ML estimates for possibly hypothetical materials:

BaGa2As2 [P21/c], P on As's site, in the growth that favours it most / ML-r2SCAN+rVV10 with HSE06 band edges (remark: further charges may be stable) / formation energy with the Fermi level at midgap 0.1 eV
AgCuHgSiSe4 [I-4], N on Se's site / an ML model of the study of a defect (r2SCAN, against HSE06's band edges) (remark: further charges may be stable) / ΔH_f of the defect at E_F = E_VBM + E_g/2 in its most favorable growth limit 3.2 eV
Li2MgSi [P-43m, No. 215], zinc at the lithium position (ZnLi), at the allowed chemical potentials that minimize its formation energy / ML-r2SCAN with HSE06 band edges (remark: further charges may be stable) / formation energy with the Fermi level at midgap 0.7 eV
LiAc2TaS6 [R-3, No. 148], sulfur vacancy (VS), at the allowed chemical potentials that minimize its formation energy / ML-r2SCAN with HSE06 band edges (remark: further charges may be stable) / formation energy with the Fermi level at midgap -0.2 eV
CuScSe2 [R3m, No. 160], nitrogen at the selenium position (NSe), at the allowed chemical potentials that minimize its formation energy / ML-r2SCAN with HSE06 band edges (remark: further charges may be stable) / formation energy with the Fermi level at midgap 1.2 eV
Cd2Ge2AsP3 [C2], interstitial H / an ML model of the study of a defect (r2SCAN, against HSE06's band edges) (remark: further charges may be stable) / ΔH_f of the defect at E_F = E_VBM + E_g/2 in its most favorable growth limit 1.3 eV
MgCN2 [R-3m], S on N's site, in the growth that favours it most / ML-r2SCAN with HSE06 band edges (remark: further charges may be stable) / formation energy with the Fermi level at midgap 4.7 eV
La5Nb9V6O45 [Pmm2, No. 25], oxygen vacancy (Vac_O), at the allowed chemical potentials that minimize its formation energy / ML-r2SCAN with HSE06 band edges (remark: further charges may be stable) / formation energy with the Fermi level at midgap -1.4 eV
BeZnSi2P4 [I-4, No. 82], lithium at the beryllium position (LiBe), at the allowed chemical potentials that minimize its formation energy / ML-r2SCAN with HSE06 band edges (remark: further charges may be stable) / formation energy with the Fermi level at midgap 0.6 eV
CdSb2 [I4122, No. 98], hydrogen in an interstitial position (H_i) / an ML model of the study of a defect (r2SCAN+rVV10, against HSE06's band edges) (remark: further charges may be stable) / ΔH_f of the defect at E_F = E_VBM + E_g/2 in its most favorable growth limit 1.1 eV
Mg16Sn16BiP31 [C2, No. 5], selenium at the phosphorus position (SeP), at the allowed chemical potentials that minimize its formation energy / ML-r2SCAN with HSE06 band edges (remark: further charges may be stable) / formation energy with the Fermi level at midgap 0.9 eV
luzonite-type InGa3As4, magnesium at the gallium position (MgGa), at the allowed chemical potentials that minimize its formation energy / ML-r2SCAN+rVV10 with HSE06 band edges (remark: further charges may be stable) / formation energy with the Fermi level at midgap 0.3 eV
Rb4Np3Cd2W3O24 [Cc], interstitial O, in the growth that favours it most / ML-r2SCAN with HSE06 band edges (remark: further charges may be stable) / formation energy with the Fermi level at midgap 1.6 eV
Al2SiO5 [P-1, No. 2], thallium in an interstitial position (Tl_i) / an ML model of the study of a defect (r2SCAN, against HSE06's band edges) (remark: further charges may be stable) / ΔH_f of the defect at E_F = E_VBM + E_g/2 in its most favorable growth limit 7.4 eV
Ba2YGaTe5 [Cmc21, No. 36], strontium at the barium position (SrBa), at the allowed chemical potentials that minimize its formation energy / ML-r2SCAN+rVV10 with HSE06 band edges (remark: further charges may be stable) / formation energy with the Fermi level at midgap 0.1 eV
DyAsO4 [I41/amd], Ge on As's site / an ML model of the study of a defect (r2SCAN+rVV10, against HSE06's band edges, with one trapped carrier's self-interaction removed) (remark: further charges may be stable) / ΔH_f of the defect at E_F = E_VBM + E_g/2 in its most favorable growth limit 0.3 eV